Estimates, from a fitted model

ML-estimated bandgap [eV]
Na3ZnB4.85As0.15O10 = 3.3
La0.98Mn0.02N = 1.3
Rb2TbAg2S4 = 2.5
CeV2BrO9 = 2.5
K0.02Rb2Na0.98TiF6 = 3.1
Rb3Ag9P4Se2.4S13.6 = 2.5
Tb4Si3O12 = 6.7
CaGd2MnO6 = 2.3
Cs2HgH4S2O2 = 3.0
KCuGeS3 = 2.2
GdCuSeO = 2.6
RbAsTiO4 (space group P4/nmm) = 3.0
Ba4TeBr6 = 4.2
Cr0.7Ga0.3SiTe3 = 0.45
Al0.95Ga0.05Sb0.9As0.1 = 1.5
CsLi0.9W1.1O6 (space group Fd-3m, No. 227) = 3.8
Ag3TaS4 (space group Pmn2_1, No. 31) = 2.5
Ho2Al4Zn4S13 = 3.3
Sr2Ca3Ag2Sb4 = 0.9
CsSnCl0.1Br2.9 = 1.9
AgCdAs0.9Sb0.1S3 = 2.1
AgAlSnS4 = 2.3
CaBeSi2As4 = 1.5
Li2.97La0.03Bi = 0.58
CrGaTl2Se4 = 1.2
Na0.8Ag1.2SnO3 = 2.4
FeSbPtO5 = 1.7
NbClO2 = 3.0
SrIBr = 5.5
BaGeSe3 = 2.0
Na2Al2SnS6 = 2.9
LiMg0.6W1.4O6 = 3.9